Output of a DFT surrogate for possibly hypothetical materials

Calculations on amorphous As47H14S39 with ML-r²SCAN+D3 (remark: a learned potential made the glass) yield a formation energy of -0.19 eV/atom.
With ML-r2SCAN, we obtain for melt-quenched amorphous SiO$_2$-SrO-Al$_2$O$_3$ (molar ratio 68.1:25.5:6.4) (remark: a learned potential made the glass) a formation energy of -3.07 eV/atom.
Calculations on melt-quenched amorphous La$_{0.45}$Si$_{0.3}$Y$_{0.19}$Ti$_{0.06}$ON$_{0.45}$ with ML-r2SCAN (remark: a learned potential made the glass) yield a formation energy of -2.81 eV/atom.
Calculations on melt-quenched amorphous MgO-SiO$_2$-Al$_2$O$_3$-TiO$_2$ (molar ratio 65.2:22.5:7:5.3) with ML-r2SCAN (remark: a learned potential made the glass) yield a formation energy of -2.95 eV/atom.
Calculations on amorphous Al38As35Ti27 oxide with ML-r2SCAN (remark: a learned potential made the glass) yield a formation energy of -2.67 eV/atom.
With ML-r2SCAN, we obtain for amorphous Si58Sc18Mg19Y5 oxynitride with 6% N (remark: a learned potential made the glass) a formation energy of -2.97 eV/atom.
With ML-r2SCAN, we obtain for melt-quenched amorphous Ge$_{0.75}$Mg$_{0.25}$O$_{1.32}$N$_{0.29}$ (remark: a learned potential made the glass) a formation energy of -1.97 eV/atom.
With ML-r²SCAN+D3, we obtain for amorphous As23Si16Te51Se10 (remark: a learned potential made the glass) a formation energy of 0.02 eV/atom.
With ML-r2SCAN, we obtain for amorphous Si73Ta27 oxynitride with 36% N (remark: a learned potential made the glass) a formation energy of -2.13 eV/atom.
With ML-r2SCAN, we obtain for melt-quenched amorphous SiO$_2$-Y$_2$O$_3$-MgO (molar ratio 58.3:19:22.6) (remark: a learned potential made the glass) a formation energy of -3.23 eV/atom.
Calculations on melt-quenched amorphous MgO-Al$_2$O$_3$-SiO$_2$ (molar ratio 53.5:16.3:30.2) with ML-r2SCAN (remark: a learned potential made the glass) yield a formation energy of -2.97 eV/atom.
Calculations on melt-quenched amorphous SiO$_2$-Y$_2$O$_3$-Ta$_2$O$_5$ (molar ratio 71.8:17.3:10.9) with ML-r2SCAN (remark: a learned potential made the glass) yield a formation energy of -3.15 eV/atom.